# A fitted model's guesses (not simulated directly)

ML-HSE06 predicts that KNa$_4$Mg$_4$V$_4$O$_{16}$F [I$\bar{4}$] has a predicted VBM–CBM gap of 5.35 eV.
ML-HSE06 gives the (11$\bar{1}$) face of Pb$_4$S$_7$ [C2] (from the bulk band edges) an IP of 5.39 eV.
ML-r²SCAN+rVV10 with HSE06 band edges gives 1L HfS$_2$/ZrSiSe (remark: this method failed a lab check) a Schottky barrier height for electrons of 0.29 eV.
ML-r²SCAN with HSE06 band edges predicts that substitutional La on the Sr site (LaSr) in Sr$_8$ZnSi$_2$As$_8$P$_2$ [P1] (remark: further charges may be stable) has a (+1/0) charge transition level above the VBM of 1.21 eV.
ML-r²SCAN gives TiSn$_2$ [Cmcm] a ρ(300 K) of 44.6 μΩ cm.
ML-r²SCAN predicts that the (10-11) surface of Ge5Si7As2 [P3m1] has a surface energy σ of 1.17 J/m^2.
ML-r²SCAN gives Ba$_5$Al$_5$Ga$_2$ [C2/m] a plasma frequency of 2.14 eV.
ML-r²SCAN+rVV10 predicts that the Pt$_2$TlS$_3$ homobilayer (remark: this method failed a lab check) has a reversible work of separation per unit interface area of 0.486 J/m^2.
ML-r²SCAN predicts that Ag$_3$SF [P2$_1$/c] (300 K) has a κ$_L$ (isotopically pure) of 0.48 W/mK.
ML-r²SCAN+rVV10 gives (In$_2$O$_3$)$_{0.587}$(ZnO)$_{0.349}$(SnO$_2$)$_{0.063}$ glass (remark: a learned potential made the glass) a mass density ρ$_m$ of 6.68 g/cm^3.
ML-r²SCAN+rVV10 predicts that the (001) face of Cs$_2$Pd$_3$Se$_4$ [Fddd] has an IP of 3.60 eV.
ML-r²SCAN predicts that Mn$_{20}$Si$_5$Ni$_4$B$_{16}$ [R$\bar{3}$m] has an E$_{form}$ of -0.34 eV per atom.
ML-r²SCAN predicts that Ho$_4$GaSbS$_9$ [Aea2] has an ε(0) of 18.6.
ML-r²SCAN, quasi-harmonic to first order gives Li$_3$Zn$_2$Si$_4$ [P6$_3$/mmc] an average linear CTE at 300 K (r2SCAN) of 16.6 ppm/°C.
ML-r²SCAN+rVV10 gives the (130) face of post-perovskite CaPtO$_3$ an IP of 4.19 eV.
ML-r²SCAN predicts that Ta6CoIr5 [Cmmm] has a predicted VBM–CBM gap of 0.00 eV.
ML-r²SCAN+rVV10 with HSE06 band edges predicts that Y (0001) in contact with olivine-structured BeAl$_2$O$_4$ (100) has a Schottky barrier height for electrons of 3.72 eV.
ML-r²SCAN predicts that a-La$_{0.4}$Mg$_{0.29}$Si$_{0.24}$Ti$_{0.07}$O$_{x}$ (remark: a learned potential made the glass) has a formation energy per atom (ΔE$_f$) of -3.31 eV per atom.
ML-r²SCAN+rVV10 with HSE06 band edges gives a R$\bar{3}$m CdCl$_2$ (0001)/Fd$\bar{3}$m Si (110) heterostructure, lattice match 3 a hole barrier from CdCl$_2$ into Si of -3.45 eV.
ML-r²SCAN gives Yb$_4$PdCu$_3$ [P4/mmm] an E$_{form}$ of -0.32 eV per atom.
ML-r²SCAN gives Hf$_{0.85}$Si$_{0.11}$In$_{0.04}$O$_{1.391}$N$_{0.392}$ glass (remark: a learned potential made the glass) a low-frequency dielectric constant of 19.5.
ML-r²SCAN predicts that Zr3Al12Zn2GaPd6 [Pm] has a plasma frequency of 3.54 eV.
ML-HSE06 gives Ce$_3$ThO$_8$ [Amm2] an electronic contribution to the dielectric constant of 5.37.
ML-r²SCAN gives Be dissolved in Pt at 750 K a segregation free energy at grain boundaries (ΔF$_{seg}$) of -0.37 eV.
ML-r²SCAN with hybrid band edges predicts that an amorphous Zr$_{0.8}$Er$_{0.2}$O$_{1.9}$/GaN gate stack (remark: a learned potential made the glass; this method failed a lab check; 4f levels left out) has a conduction band discontinuity (Zr$_{0.8}$Er$_{0.2}$O$_{1.9}$ relative to GaN) of 1.37 eV.
ML-r²SCAN+rVV10 predicts that (BaO)$_{0.57}$(SnO$_2$)$_{0.313}$(In$_2$O$_3$)$_{0.117}$ glass (remark: a learned potential made the glass) has an E of 59 GPa.
ML-r²SCAN+rVV10 gives a neutral vacant N site (VN) in Zr$_6$C$_2$N [P4$_2$/mnm] (μ_N at the N-rich limit) a ΔE$_f$ of 4.45 eV.
ML-r²SCAN+rVV10 with HSE06 band edges gives CuAu (101) in contact with monazite-structured LaPO$_4$ (001) a Schottky barrier height for electrons of 3.57 eV.
ML-r²SCAN on a learned potential's paths predicts that Va$_{\mathrm{Ca}}$ migration in Ca$_6$ThO$_8$ [Fm$\bar{3}$m] (ion charge: 2, path: the easiest) has a migration energy ΔE$_m$ of 1.20 eV.
ML-r²SCAN gives TaPd$_6$Au$_5$ [Pmmm] a rigidity modulus of 51 GPa.
ML-r²SCAN predicts that a neutral vacant Ba site (VBa) in Na$_3$Ba$_2$Cu$_2$ [Cmmm] (μ_Ba at the Ba-rich limit) has a ΔE$_f$ of 1.38 eV.
ML-r²SCAN+U gives Sr$_2$V$_2$ZnCu$_3$O$_9$ [Cmcm] a rigidity modulus of 41.9 GPa.